Machine-learning estimates for possibly hypothetical materials.

CaPtAs (P63/mmc), (10-12) surface
functional: ML-r2SCAN
r²SCAN ΔE_ads(C): 3.25 eV

In6Al7 (R-3m), (0001) surface
functional: ML-RPBE
DFT-RPBE adsorption energy E_ads of N: -0.11 eV

Ti2NbTl (P4/mmm), (001) face
functional: ML-RPBE
DFT-RPBE adsorption energy E_ads of H: -0.79 eV

V2MnGe6 (C222), (301) face
functional: ML-r2SCAN
r²SCAN ΔE_ads(H): -0.07 eV

Na9Sb6AsP2H18 (Pbcm), (010) surface
functional: ML-r2SCAN
r²SCAN ΔE_ads(F): -0.48 eV

Pd2NbIn (P4/mmm), (201) surface
functional: an ML model of the study of adsorption in HSE06 (starting from r²SCAN's structures)
HSE06 ΔE_ads(S): -2.62 eV

ScGeO (P4/nmm), (112) surface
functional: ML-r2SCAN
r2SCAN Ead(COOH): -1.32 eV

Nb3Se2 (R32), (10-11) surface
functional: ML-r2SCAN
r²SCAN ΔE_ads(O): -1.95 eV

BaPt2Al5 (Immm), (103) face
functional: an ML model of the study of adsorption in HSE06+D4 (starting from r²SCAN's structures)
adsorption energy ΔE_H calculated with HSE06+D4: -0.51 eV

La5Sn2Bi5Pt9Au (I4/mmm), (114) face
functional: an ML model of the study of adsorption in HSE06+D4 (starting from r²SCAN's structures)
adsorption energy ΔE_H calculated with HSE06+D4: -0.46 eV

InCrSe3 (Pnma), (100) face
functional: ML-RPBE
DFT-RPBE adsorption energy E_ads of O: 1.57 eV

La6SnAs4 (Cmcm), (130) face
functional: ML-RPBE
DFT-RPBE adsorption energy E_ads of C: 2.40 eV

ZrNb3Ga4Sb4 (C2/m), (201) surface
functional: ML-RPBE
DFT-RPBE CH3 adsorption energy: 0.54 eV

SiSnO4 (Cmmm), (010) face
functional: ML-r2SCAN
r2SCAN Ead(H2O): -1.38 eV

Ti5Te (C2/m), (001) surface
functional: ML-RPBE
DFT-RPBE CO adsorption energy: -2.86 eV

Ru2Co (I4/mcm), (211) face
functional: ML-RPBE
DFT-RPBE adsorption energy E_ads of H: -0.50 eV

Ba4Se3 (I-43d), (211) face
functional: an ML model of the study of adsorption in HSE06+D4 (starting from r²SCAN's structures)
adsorption energy ΔE_H calculated with HSE06+D4: -0.94 eV

V2MoIn (Fm-3m), (110) face
functional: ML-r2SCAN
r2SCAN Ead(H2O): -0.78 eV

Rh3Co13 (Amm2), (102) face
functional: ML-RPBE
DFT-RPBE adsorption energy E_ads of O: -0.08 eV

PdPtAgIn (P1), (11-1) face
functional: an ML model of the study of adsorption in HSE06 (starting from r²SCAN's structures)
HSE06 ΔE_ads(F): 0.23 eV

Mg3ZnS4 (P-43m), (311) face
functional: an ML model of the study of adsorption in HSE06+D4 (starting from r²SCAN+rVV10's structures)
adsorption energy ΔE_O calculated with HSE06+D4: 1.26 eV

LiIrNi (Fddd), (111) face
functional: an ML model of the study of adsorption in HSE06 (starting from r²SCAN's structures)
HSE06 ΔE_ads(H): -0.93 eV

PdIn6Sn2 (Amm2), (010) face
functional: ML-r2SCAN
r2SCAN Ead(H2O): -0.31 eV

HfTe (Fm-3m), (111) face
functional: ML-RPBE
DFT-RPBE adsorption energy E_ads of H: -0.53 eV

GdTa4In (F-43m), (100) face
functional: an ML model of the study of adsorption in HSE06+D4 (starting from r²SCAN's structures)
adsorption energy ΔE_H calculated with HSE06+D4: -1.14 eV

Y2Cu5Bi (R-3m), (0001) surface
functional: ML-RPBE
DFT-RPBE adsorption energy E_ads of H: -0.49 eV

PtMg3 (I4/mmm), (001) surface
functional: ML-RPBE
DFT-RPBE adsorption energy E_ads of H: -0.18 eV

EuIr5Co (Cmcm), (001) face
functional: an ML model of the study of adsorption in HSE06 (starting from r²SCAN's structures)
HSE06 ΔE_ads(Cl): -1.72 eV

Y3Rh4Ga2 (C2/m), (31-1) face
functional: ML-RPBE
DFT-RPBE adsorption energy E_ads of H: -0.60 eV

Ta4Ti2N (Fd-3m), (111) face
functional: an ML model of the study of adsorption in HSE06 (starting from r²SCAN's structures)
CO adsorption energy (HSE06): -3.62 eV

Al12W5N13 (I-4m2), (112) face
functional: an ML model of the study of adsorption in HSE06 (starting from r²SCAN's structures)
HSE06 ΔE_ads(H): -1.37 eV

BaLaO (P4/nmm), (102) face
functional: an ML model of the study of adsorption in HSE06 (starting from r²SCAN+rVV10's structures)
HSE06 ΔE_ads(S): -3.18 eV